Surrogate-model predictions

R-3m Ti8C5(01-12) on Fm-3m ScS(100) by estimated r2SCAN+rVV10 -> work of separation 1.4 J/m^2
TaN (10-10) (P-6m2)/CuMnAs (001) (P4/nmm) interface by estimated r2SCAN+rVV10 -> work of separation 2.2 J/m^2
Fd-3m LaRu2(110) on Pnnm NiSb2(010) by estimated r2SCAN+rVV10 -> work of separation 2.8 J/m^2
YSi<sub>2</sub> (001) (I4<sub>1</sub>/amd)/LaRhO<sub>3</sub> (001) (Pnma) interface by estimated r2SCAN+rVV10 (remark: this method failed a lab check: work of separation) -> work of separation 2.6 J/m^2
Au (111) (Fm-3m)/ScGe<sub>2</sub> (010) (Cmcm) interface by estimated r2SCAN+rVV10 -> work of separation 2.5 J/m^2
YSi (111) (CrB type)/Ir (111) interface by estimated r2SCAN+rVV10 (remark: this method has passed no lab check, and failed one on pairs that react) -> work of separation 4 J/m^2
HfGeO<sub>4</sub> (001) (scheelite type)/Nb (110) interface by estimated r2SCAN+rVV10 (remark: this method failed a lab check: a work of adhesion's change between two substrates) -> work of separation 3 J/m^2
P4/mbm Mo3B2(100) on P63/mmc Zr(10-11) by estimated r2SCAN+rVV10 -> work of separation 5.2 J/m^2
Na (111) (Im-3m)/SiO<sub>2</sub> (101) (I-42d) interface by estimated r2SCAN+rVV10 (remark: this method failed a lab check: work of separation) -> work of separation 2.4 J/m^2
NbGa<sub>3</sub> (112) (I4/mmm)/MoP<sub>2</sub> (010) (Cmc2<sub>1</sub>) interface by estimated r2SCAN+rVV10 -> work of separation 1.9 J/m^2
Ir<sub>2</sub>Si (001) (Pnma)/FeSn (20-21) (P6/mmm) interface by estimated r2SCAN+rVV10 -> work of separation 2.7 J/m^2
Co<sub>2</sub>Al<sub>9</sub> (001) (P2<sub>1</sub>/c)/CoPt (001) (P4/mmm) interface by estimated r2SCAN+rVV10 -> work of separation 5.8 J/m^2
Hf<sub>2</sub>Ge (101) (I4/mcm)/Sn (110) (I4<sub>1</sub>/amd) interface by estimated r2SCAN+rVV10 -> work of separation 2.3 J/m^2
Rh (100) (Fm-3m)/MnF<sub>2</sub> (110) (P4<sub>2</sub>/mnm) interface by estimated r2SCAN+rVV10 (remark: this method failed a lab check: work of separation) -> work of separation 0.8 J/m^2
CuAu<sub>3</sub> (100) (Pm-3m)/BN (100) (F-43m) interface by estimated r2SCAN+rVV10 (remark: this method failed a lab check: work of separation) -> work of separation 1.8 J/m^2
W (100) (Im-3m)/AgScSe<sub>2</sub> (10-10) (P-3m1) interface by estimated r2SCAN+rVV10 (remark: this method failed a lab check: work of separation) -> work of separation 2.6 J/m^2
LiPd (0001) (P-6m2)/NdB<sub>6</sub> (111) (Pm-3m) interface by estimated r2SCAN+rVV10 -> work of separation 2.4 J/m^2
Ir(001) on TiC(110) (rock salt structure) by estimated r2SCAN+rVV10 (remark: this method has passed no lab check, and failed one on pairs that react) -> work of separation 5.7 J/m^2
Pm-3m YbIn(110) on Fd-3m C(100) by estimated r2SCAN+rVV10 (remark: this method failed a lab check: work of separation) -> work of separation 2.7 J/m^2
In (110) (I4/mmm)/RbAlF<sub>4</sub> (001) (P4/mbm) interface by estimated r2SCAN+rVV10 (remark: this method failed a lab check: work of separation) -> work of separation 0.2 J/m^2
PtCoO<sub>2</sub> (11-20) (R-3m)/AuSn<sub>4</sub> (001) (Ccce) interface by estimated r2SCAN+rVV10 -> work of separation 1.8 J/m^2
Ag<sub>2</sub>BaS<sub>2</sub> (0001) (P-3m1)/Th<sub>3</sub>N<sub>4</sub> (0001) (R-3m) interface by estimated r2SCAN+rVV10 -> work of separation 0.9 J/m^2
Sn-terminated SrSnO<sub>3</sub> (010) (orthorhombic perovskite type)/W (110) interface by estimated r2SCAN+rVV10 (remark: this method failed a lab check: a work of adhesion's change between two substrates) -> work of separation 3.2 J/m^2
Im-3m W(110) on P42/mnm MgH2(100) by estimated r2SCAN+rVV10 (remark: this method failed a lab check: work of separation) -> work of separation 2.4 J/m^2
SrIn<sub>2</sub>O<sub>4</sub> (100) (Pnma)/BAs (111)B (F-43m) interface by estimated r2SCAN+rVV10 -> work of separation 2.1 J/m^2
Fm-3m BaF2(110) on Pna21 ZnCl2(100) by estimated r2SCAN+rVV10 -> work of separation 0.6 J/m^2
TaO<sub>2</sub> (110) (P4<sub>2</sub>/mnm)/Ti<sub>3</sub>InN (100) (Pm-3m) interface by estimated r2SCAN+rVV10 -> work of separation 2.7 J/m^2
Zr<sub>5</sub>Si<sub>3</sub> (10-10) (P6<sub>3</sub>/mcm)/GaP (110) (F-43m) interface by estimated r2SCAN+rVV10 (remark: this method failed a lab check: work of separation) -> work of separation 2.6 J/m^2
Tc (0001) (P6<sub>3</sub>/mmc)/CaZnF<sub>4</sub> (001) (I4<sub>1</sub>/a) interface by estimated r2SCAN+rVV10 (remark: this method failed a lab check: work of separation) -> work of separation 0.9 J/m^2
Cmcm ZrSi(001) on I4/mcm Co2B(110) by estimated r2SCAN+rVV10 -> work of separation 4.1 J/m^2
I-42m Cu2CdSiTe4(001) on Pbcn Rh2S3(100) by estimated r2SCAN+rVV10 -> work of separation 0.9 J/m^2
Si (111) (Fd-3m)/ThO<sub>2</sub> (111) (Fm-3m) interface by estimated r2SCAN+rVV10 -> work of separation 1.2 J/m^2